Estimated by a model fitted to DFT

formula, functional, remark, interfacial work of separation [J m⁻²]
hexagonal YSi2(10-10) deposited on cubic Y2C3(110), estimated r²SCAN+rVV10, -, 2
monoclinic Ta2O5(100) deposited on rhombohedral Ga2O3(01-12), estimated r²SCAN+rVV10, -, 2.76
tetragonal Nb4O5(100) deposited on hexagonal Tm(10-11), estimated r²SCAN+rVV10, -, 3.67
cubic LaNi2(100) deposited on orthorhombic Y3TaO7(010), estimated r²SCAN+rVV10, this method failed a lab check: work of separation, 2.19
cubic VIr3(110) deposited on GaSe(0001) [P6_3/mmc], estimated r²SCAN+rVV10, this method failed a lab check: work of separation, 1.32
orthorhombic Cu2SnTe3(010) deposited on rhombohedral RbTbSe2(10-14), estimated r²SCAN+rVV10, this method failed a lab check: work of separation, 0.41
Pbcn V2C(110) on P63/mmc Os(0001), estimated r²SCAN+rVV10, -, 5.63
tetragonal TiGa3(112) deposited on trigonal Sb2Te(0001), estimated r²SCAN+rVV10, -, 0.91
hexagonal Tc(10-10) deposited on rhombohedral InF3(10-11), estimated r²SCAN+rVV10, this method failed a lab check: work of separation, 1.81
cubic Ra(100) deposited on hexagonal GaN(10-10), estimated r²SCAN+rVV10, this method failed a lab check: work of separation, 1.46
cubic Pt(100) deposited on orthorhombic AgCuS(110), estimated r²SCAN+rVV10, this method failed a lab check: work of separation, 2.41
P42/mnm IrO2(100) on F-43m ScPtSb(110), estimated r²SCAN+rVV10, this method failed a lab check: work of separation, 3.22
I4/mmm Ba2SnO4(001) on Pm-3m Mg3NF3(100), estimated r²SCAN+rVV10, -, 2.03
cubic PrMg2(100) deposited on cubic TiNiSn(100), estimated r²SCAN+rVV10, this method failed a lab check: work of separation, 2.61
tetragonal Ti5Te4(100) deposited on hexagonal ThNi2(10-10), estimated r²SCAN+rVV10, -, 2.05
orthorhombic W2C(111) deposited on monoclinic Zn3Mo2O9(101), estimated r²SCAN+rVV10, this method failed a lab check: work of separation, 2.03
cubic Rh2P(110) deposited on cubic NiSi2(110), estimated r²SCAN+rVV10, -, 3.27
tetragonal RuO2(100) deposited on cubic NdZn(110), estimated r²SCAN+rVV10, -, 3.95
cubic Au(110) deposited on orthorhombic Cr3C2(101), estimated r²SCAN+rVV10, -, 3.04
tetragonal Cu2S(100) deposited on tetragonal CuGaSe2(110), estimated r²SCAN+rVV10, -, 0.55
cubic TiN(100) deposited on tetragonal HgCdTe2(001) [zincblende (100)], estimated r²SCAN+rVV10, this method failed a lab check: work of separation, 0.65
Pnma Cr3C2(001) on Cmcm La3TaO7(100), estimated r²SCAN+rVV10, this method failed a lab check: work of separation, 1.4
P63/mmc Lu(0001) on R-3c Ti2O3(0001), estimated r²SCAN+rVV10, -, 2.84
cubic CuAu3(111) deposited on tetragonal TiAlN2(001) [rock salt (100)], estimated r²SCAN+rVV10, -, 2.2